Estimates, from a fitted model

For each compound: ML-estimated band-gap energy [eV]; ML-estimated hardness [GPa]; ML-estimated formation enthalpy [eV atom⁻¹]; ML-estimated thermal conductivity κ [W/(m K)]; ML-estimated static permittivity
Li2.95K0.05N: 2.19 3.98 -0.42 5.5 9
Ag0.05Hg0.95O: 2.11 1.89 -0.46 1.91 12
SiS1.2O0.8: 5.22 4.53 -1.74 6.6 5.3
TbIn2.4Ga0.6S6: 1.87 3.10 -1.19 0.96 18
tetragonal AlCd2AgSe4 [I-42m]: 1.84 1.62 -0.70 1.04 9
BaNa2S4Si: 4.24 2.02 -1.60 1.34 10
Rb2Gd4Sc3Ag7Se15: 1.43 1.78 -1.35 0.61 17
AgAsCu2O4: 1.32 3.08 -0.89 1.46 10
InGa2As3: 0.98 5.3 -0.37 9.0 14
Bi2SeI1.85Br0.15O11: 3.65 2.40 -0.79 0.94 20
Ge0.15Si0.85S2: 3.56 2.73 -0.78 3.52 6.6
K0.94Ti0.06Si2P3: 1.43 5.4 -0.48 5.4 12
Ga2Zn0.2Hg0.8S4: 2.89 2.91 -0.76 1.68 11
Al0.384V0.096Ga1.46In0.06O3: 4.27 12.9 -2.47 5.2 12
MgTi1.95Ce0.05O5: 3.28 8.1 -3.27 5.7 21
Mg0.75SnMn0.25Cu2S4: 1.63 2.73 -0.70 2.33 10
CaZrO0.25S2.75: 2.27 3.64 -2.16 1.52 39
Li0.41Zn0.59Ge1.9Ga0.1N3: 3.33 14.7 -0.42 12.9 10
TbGdNiPbO6: 1.96 7.8 -2.48 1.95 18
Rb2Mg5Sb4: 1.15 2.15 -0.63 2.45 13
Y0.65Lu0.35MnO3: 1.16 13.8 -3.01 2.94 18
Y2Fe2SiSn2O12: 2.41 9.3 -2.62 3.69 15
CsIn2Cl7: 4.89 0.63 -1.58 0.70 6.9
orthorhombic K2HgS2 [Pbam]: 2.88 0.73 -0.99 1.19 7.9
CaNaAs [P-62m]: 1.44 3.03 -1.02 2.50 14
cubic ZnFe2S4 [Fd-3m]: 0.71 3.32 -0.69 4.27 15
Sc0.86Ho0.14VO4: 3.49 7.5 -3.09 5.6 14
Rb2Mn(TeO3)2: 3.24 2.15 -1.64 1.12 9
Zn2Ti0.25Sn0.75O4: 3.51 7.9 -2.01 3.34 16
La2Sm2TiO8: 3.56 7.3 -3.72 1.41 32
Ce8As2S15: 2.11 3.05 -2.02 1.09 17
Fe2Ti1.4Zr0.6O7: 1.91 9.4 -2.63 3.74 38